Wherever a method is named below, the value is a machine-learned estimate of what it would give, not a calculation or measurement. Some random noise has been added.

Property: relaxed work of separation; system: Pt(001) in contact with SrMoO4(112) (scheelite structure) across an interface containing F at an areal density of 12.1 nm^-2 (remark: not checked against measurements); ML-estimated r²SCAN value: 0.8 J/m2.
Evaluating the relaxed work of separation for Cr(110) on GeO2(110) (rutile structure) with 8.4 atoms/nm² of O trapped beneath the film (remark: this method failed a lab check: a work of adhesion's change between two substrates) with ML-estimated r2SCAN+rVV10 gives 1.12 J/m2.
Density functional theory with ML-estimated r2SCAN+rVV10 puts the interfacial work of separation (both surfaces relaxed, impurity retained by the one that binds it more strongly) for Fe(110) on ZrO2(001) (baddeleyite structure) with F at 13.0 atoms per nm² between them (remark: this method failed a lab check: a work of adhesion's change between two substrates) at about 1.3 J/m2.
We report the ML-estimated r2SCAN+rVV10 work of separation (relaxed separated slabs minus the joined interface, per unit area, with the impurity on its preferred side) for Cr(110) on GeO2(110) (rutile structure) with H at an areal density of 11.2 nm^-2 trapped beneath the film (remark: this method failed a lab check: a work of adhesion's change between two substrates) as 1.0 J/m2.
Question: For an interface holding an amount of B equivalent to 1/3 ML between Pd(111) and Zr-terminated ZrB2(0001) (aluminium diboride structure) (remark: this method has passed no lab check, and failed one on pairs that react), what is the work of adhesion (energy per area to part the interface into relaxed surfaces, leaving the impurity where the energy is lower) in ML-estimated r2SCAN+rVV10? Answer: about 5.2 J/m2.
With exchange and correlation described by ML-estimated r²SCAN, the relaxed adhesion energy (work per area to split the interface, minimized over which surface keeps the impurity) for Zn(0001) deposited over H at an areal density of 8.0 nm^-2 on LaScO3(100) (orthorhombic perovskite structure) (remark: not checked against measurements) is 0.42 J/m2.
Note that the ML-estimated r²SCAN relaxed separation energy per unit area for the In(101)/HfO2(100) (polar orthorhombic hafnia structure) interface with Al at an areal density of 13.2 nm^-2 (remark: not checked against measurements) is 1.0 J/m2.
For the Cu(001)/V-terminated V2AlC(0001) (211 MAX structure) interface after the addition of 3.0e14 Cr atoms per square centimetre (remark: this method has passed no lab check, and failed one on pairs that react), ML-estimated r2SCAN+rVV10 gives the relaxed work of separation as 4.0 J/m2.
Based on ML-estimated r²SCAN, the work of separation after relaxation for the Ag(001)/ZrN(001) (rock salt structure) boundary decorated with 12.4 S atoms per square nanometre (remark: not checked against measurements) is estimated at 0.7 J/m2.
For the relaxed film-substrate work of separation of the Pd(001)/MoO2(-101) (tugarinovite structure) interface after the addition of 6.8 Cl atoms per square nanometre (remark: not checked against measurements), ML-estimated r²SCAN yields about 0.19 J/m2.
The ML-estimated r²SCAN number for the relaxed work of separation (impurity left on the energetically preferred surface) of WSi2(001) (molybdenum disilicide structure) covered first with 1/2 ML of Cl and then with Al3Sc(111) (remark: not checked against measurements) is 0.29 J/m2.
For the work of adhesion (energy per area to part the interface into relaxed surfaces, leaving the impurity where the energy is lower) of an overlayer of Pd(111) on BaO-terminated BaSnO3(001) (cubic perovskite structure) with 1/2 ML of Si at the buried interface (remark: not checked against measurements), ML-estimated r²SCAN yields 1.38 J/m2.
Evaluating the impurity-modified work of separation for a layer of Sn(100) on a substrate of B-terminated ScB2(11-21) (aluminium diboride structure) with Zr impurities at 1.2e15 cm⁻² sandwiched between them (remark: this method has passed no lab check, and failed one on pairs that react) with ML-estimated r2SCAN+rVV10 gives 2.8 J/m2.
Going by ML-estimated r²SCAN, the relaxed interfacial work of separation for In(101) on MoSi-terminated Mo3Si(001) (A15 structure) with B at 9.3 atoms per nm² between them (remark: not checked against measurements) should be 1.7 J/m2.
Our ML-estimated r2SCAN+rVV10 estimate of the relaxed separation work for the Au(001)/SiO2(110) (rutile structure) interface after the addition of 5.3e14 H atoms per square centimetre (remark: this method failed a lab check: a work of adhesion's change between two substrates) is about 0.33 J/m2.
In the ML-estimated r²SCAN description of the interface between Sc(0001) and W2C(111) (ζ-Fe2N structure) containing O impurities at 1.1e15 cm⁻² (remark: not checked against measurements), the relaxed work of adhesion is 1.90 J/m2.
ML-estimated r2SCAN+rVV10 puts the work of separation after relaxation for NaCl(001) (rock salt structure) covered first with 0.67 ML of Mg and then with Pb(111) (remark: this method failed a lab check: a work of adhesion's change between two substrates) at 0.1 J/m2.
We report the ML-estimated r²SCAN work of separation after relaxation for the Al3Sc(111)/AlF3(01-12) (rhombohedral trifluoride structure) interface after the addition of B at an areal density of 9.7 nm^-2 (remark: not checked against measurements) as 0.5 J/m2.
